Machine-learning estimates, not calculations

ML-HSE06 predicts that a single H interstitial in the first coordination shell of a single Mn atom replacing Ga in beta-Ga2O3 in C2/m has an energy gain upon Mn_Ga(+1) + H_i(+1) → Mn_Ga–H_i(+2) of -0.34 eV. ML-HSE06 gives a nearest-neighbor pair of a Cr interstitial and Ge at a Ga site in wurtzite GaN a binding energy for all-neutral constituents of 0.2 eV. ML-estimated HSE06 predicts that Zn at a site normally held by Sn as a nearest neighbour of one Ta atom in place of a host Sn atom in litharge-type SnO has a binding energy of the complex formed via Ta_Sn(+1) + Zn_Sn(-1) → Ta_Sn–Zn_Sn(0) of 0.42 eV. ML-predicted HSE06 predicts that the Cu_Mg-V_Mg complex in rock-salt MgO (remark: shallow levels aren't counted) has a location of ε(-1/-2) above the valence band edge of 2.09 eV. ML-HSE06 gives beryllium at a boron site beside arsenic replacing a nitrogen atom in hexagonal BN a neutral binding energy of 2.26 eV. ML-HSE06 predicts that substitutional Zn on the Si site immediately neighbouring Ga on the Si sublattice in sinoite (Si2N2O) has a binding energy (attraction positive) for Ga_Si(0) + Zn_Si(0) → Ga_Si–Zn_Si(0) of 0.62 eV. ML-predicted HSE06 predicts that interstitial Ni immediately neighbouring Re occupying one La site in A-type La2O3 (remark: shallow levels aren't counted) has a E_C − ε(+4/+3) of 3.29 eV. estimated HSE06 gives yttrium hopping via vacancies in HfO2 in P21/c (monoclinic, on Hf's site, paired with a vacancy of Hf, charge -5) a migration barrier of 2.72 eV. ML-r2SCAN gives the +1 state of Mn on interstitial sites in ZnSe in F-43m (zinc-blende) an energy barrier for diffusion (excluding formation) of 0.45 eV. estimated HSE06 gives a complex of a Fe atom occupying an Al site and Sb on the Al site in wurtzite AlN (remark: shallow levels aren't counted) a thermodynamic charge transition level (+1/0) from the valence band of 4.01 eV. surrogate HSE06 predicts that B at a site normally held by C adjacent to H at an interstitial site in C in Fd-3m has a E_B (neutral) of 3.61 eV. ML-predicted HSE06 gives a nearest-neighbor pair of yttrium substituting for zirconium and scandium at a hafnium site in HfZrO4 in Pc (an ordered alloy) a binding energy of the pair in charge state +1 of 0.93 eV. estimated HSE06 predicts that the nearest-neighbour configuration of the W_Ce substitutional defect and Ca occupying one Ce site in cubic CeO2 has an energy lowering upon pairing, Ca_Ce(0) + W_Ce(+2) → Ca_Ce–W_Ce(+2) of 0.52 eV. estimated HSE06 predicts that Mg on the W sublattice with P substituting for W as its nearest neighbour in 2H-WSe2 in P63/mmc has a binding energy (Fermi level at mid-gap) of 0.41 eV. ML-predicted HSE06 predicts that B on In's site next to O on P's site in zinc-blende InP in F-43m has a binding energy of the 0 complex of 0.36 eV. surrogate r2SCAN predicts that the Ga_Ni–V_Ni complex in NiSi2 (fluorite-type) has a migration barrier of 3.46 eV.